Estimates, from a fitted model

For each compound: ML-estimated refractive index; ML-estimated formation enthalpy [eV per atom]; ML-estimated melting point [K]
Rb2Mn2HgCl8 = 1.7 -1.6 720
CaGe2O8Sc2 = 1.9 -3.0 1800
Rb4Mg3F10 = 1.4 -3.5 1200
CdSb2Sn = 3.3 -0.05 680
Li2CuGeO4 = 1.8 -1.9 1400
H2Se (Pbcm) = 1.9 -0.07 310
CdP = 3.8 -0.17 1000
Cd2Cs2O12Se3 = 1.7 -1.3 980